Within ML-DFT (r2SCAN), a (0001)-oriented surface of huntite-type B4Fe3NdO12 (from the bulk band edges) (remark: 4f levels left out) is found to have an ionisation energy of 6.35 eV.
Within ML-DFT (r2SCAN), MoBrCl3 (space group C2/m) is found to have an intrinsic resistivity at 300 K of 129 μΩ·cm.